ML-HSE06, on the structure from r²SCAN+U gives At2BeO6 (space group P2_1, #4) a high-frequency dielectric constant of 4.10.
ML-r²SCAN with HSE06 band edges predicts that the Se_I defect in BaI4Li2 (space group Cccm, #66) (in the growth environment that most promotes this defect) (remark: further charges may be stable) has a midgap formation energy of 0.75 eV.
ML-r2SCAN meta-GGA predicts that P solute in Al at 400 K has a Gibbs energy of GB segregation of -0.63 eV.
ML-r2SCAN meta-GGA predicts that CoCuF4 (space group P4/mcc, #124) has a bulk modulus of 104 GPa.
ML-HSE06 hybrid DFT gives AlBe14Hg7LaTe24 (space group C2/c, #15) a predicted bandgap of 1.85 eV.
ML-r2SCAN meta-GGA predicts that Be49Ge17N10 (space group F-43m, #216) has a predicted bandgap of 0.00 eV.
ML-r2SCAN meta-GGA gives the (201) surface of Ru3Rh (space group C2/m) an electron work function of 4.87 eV.
ML-r²SCAN+rVV10 with HSE06 band edges predicts that Si on P's site in K2LiP (space group Cmcm) (in the growth that favours it most) (remark: further charges may be stable) has a midgap formation energy of 1.08 eV.
ML-r2SCAN meta-GGA predicts that the (010) surface of IrMoTe4 (space group Cm, #8) has an electron work function of 4.86 eV.
ML-HSE06 hybrid DFT predicts that HfO8Zn6 (space group Cmmm, #65) has a predicted bandgap of 2.95 eV.
ML-evGW0 predicts that RaMnP2O7 (space group P-1) has a predicted bandgap of 6.84 eV.
ML-HSE06 hybrid DFT gives the O_F defect in RhF3 (rhodium trifluoride) (space group R-3c, #167) (remark: further charges may be stable) an E(0/1-) - E_VBM of 2.53 eV.
ML-r²SCAN+rVV10 gives PtS2 monolayer/Fe(100) a work of adhesion W_adh for rigid separation of 3.29 J/m^2.
ML-r²SCAN with HSE06 band edges predicts that the V_S defect in GeLi2S4Zn (space group I-4, #82) (in the growth environment that most promotes this defect) (remark: further charges may be stable) has a midgap formation energy of 1.72 eV.
an ML model of a learned potential gives amorphous Si50Mg44W6 oxide a density of 2.88 g/cc.
ML-r2SCAN meta-GGA predicts that As solute in Ti at 500 K has a Gibbs energy of GB segregation of -0.47 eV.